Formula	Symmetry	System	Functional	Result
monoclinic Si2MoSe6	#12	-	ML-r2SCAN+rVV10	K0 31.8 GPa
tetragonal Sc5Ru4In	#123	(101)-oriented surface	ML-r²SCAN	surface energy σ 1.92 J/m2
orthorhombic CaSiN2 (calcium silicon nitride)	#19	-	ML-r²SCAN	electronic part of the relative permittivity at the r²SCAN level 4.54
orthorhombic LaInO3 (lanthanum indate)	#62	at a temperature of 300 K	ML-r²SCAN	kL (no isotope scattering) 3.8 W/m·K